Task: estimate the ML-r²SCAN with HSE06 band edges result for a thallium vacancy in gallium thallium fluoride (GaTlF4) (space group C2/c, #15) (growth conditions most conducive to defect formation) (remark: further charges may be stable).
Answer: defect formation energy of the 0 charge state for EF at the valence band edge 1.32 eV

Task: estimate the ML-r²SCAN with HSE06 band edges result for silicon incorporated on the phosphorus sublattice in RhSbP (space group P2_1/c, #14) (growth conditions most conducive to defect formation) (remark: further charges may be stable).
Answer: defect formation energy of the 0 charge state for EF at the valence band edge 1.05 eV

Task: estimate the ML-r²SCAN+rVV10 with HSE06 band edges result for arsenic incorporated on the germanium sublattice in GeS2 (space group P6_3mc, #186) (growth conditions most conducive to defect formation) (remark: further charges may be stable).
Answer: defect formation energy of the 0 charge state for EF at the valence band edge 0.68 eV

Q: What does ML-r²SCAN+rVV10 with HSE06 band edges give for fluorine incorporated on the tellurium sublattice in lanthanum magnesium zinc telluride (La2MgZnTe5) (space group Cmc2_1, #36) (growth conditions most conducive to defect formation) (remark: further charges may be stable)?
A: The defect formation energy of the 0 charge state for EF at the valence band edge is 1.94 eV.